# Surrogate-model predictions for known or invented materials (not simulated directly)

ML-r2SCAN+rVV10 predicts that SrCaAgF5 (No. 19) has an energy of formation of -3.43 eV/atom.
ML-r2SCAN+rVV10 gives melt-quenched amorphous Zn26.9Si10In6.5O56.6 (remark: a learned potential made the glass) a Young's modulus of 89 GPa.
ML-DFT (r2SCAN) gives Sc3Pt2Zn9 (No. 71) a plasma frequency of 3.93 eV.
ML-hybrid DFT (HSE06) gives RuNiPt14 (P4/mmm) a predicted band gap of 0.00 eV.
ML-DFT (r2SCAN) predicts that the a-SiO2/a-HfO2 heterostructure with a ternary oxide interlayer of 75 cation% P and 25 cation% Ce (remark: a learned potential made the glass; this method failed a lab check; the HfO2 is largely crystalline) has a threshold shift of -0.635 V.
ML-DFT (r2SCAN) predicts that Be2TiSiN4 (No. 82) (at 300 K) has an isotopically pure lattice thermal conductivity of 81 W/(m K).
ML-DFT (r2SCAN) gives CaScCu5Be2Al3 (C2) a bulk modulus of 102 GPa.
ML-DFT (r2SCAN) predicts that Ba2CuHgO4 (P4/mmm) (at 300 K) has an isotopically pure lattice thermal conductivity of 3.9 W/(m K).
ML-r2SCAN+rVV10 with HSE06 band edges predicts that Mg on Ga's site in CdGaSbSe (R3m) (remark: further charges may be stable) has a transition level above valence band (0/-1) of 0.01 eV.
ML-r2SCAN+rVV10 with HSE06 band edges gives Sb2Te(0001) deposited on Bi2Se3(0001) (remark: this method failed a lab check) an electron barrier of -0.86 eV.
ML-hybrid DFT (HSE06) gives GaAl7N8 (No. 8) an electronic permittivity of 4.26.
ML-DFT (r2SCAN) gives Cu2PtS4 (No. 74) a plasma frequency of 2.04 eV.
ML-DFT (r2SCAN) predicts that SrScMg2 (No. 38) has a plasma frequency of 2.88 eV.
ML-DFT (r2SCAN) gives melt-quenched amorphous Al–Si–O–N (21.2 at.% Al, 18.8 at.% Si, 40.8 at.% O and 19.2 at.% N) (remark: a learned potential made the glass) a formation energy of -2.35 eV/atom.
ML-r2SCAN with HSE06 band edges gives a Ni3Sn4/AlP(001) Schottky junction (remark: this method failed a lab check) an electron barrier of 0.81 eV.
ML-DFT (r2SCAN) gives Hf7As4 (No. 12) an energy of formation of -0.91 eV/atom.
ML-DFT (r2SCAN) gives the (10-12) surface of NaMg2CoH8 (P-3m1) (from the bulk band edges) an ionization energy of 5.62 eV.
ML-r2SCAN+rVV10 predicts that C20H14N2Ru2 (P21/c) has a predicted band gap of 2.59 eV.
ML-r2SCAN+rVV10 with HSE06 band edges predicts that Pt(001) on MgGa2O4(001) (spinel structure) has an electron barrier of 2.18 eV.
ML-DFT (r2SCAN) gives Hf5Co(101) (No. 12) a surface energy of 1.90 J/m2.
ML-DFT (r2SCAN) predicts that the interface between crystalline AgIr and a-ZrO2 (remark: a learned potential made the glass) has a unrelaxed work of separation of 1.10 J/m².
ML-r2SCAN+U predicts that TlCu3O2 (No. 187) has a shear modulus of 8.3 GPa.
ML-HSE06 on a learned potential's paths gives vacancy-mediated Zn self-diffusion in ZnInAsTe (No. 160) (ion charge: 2, path: the easiest) a migration barrier of 1.35 eV.
ML-DFT (r2SCAN) gives Zn2InSb2Pd9 (No. 147) a plasma frequency of 4.24 eV.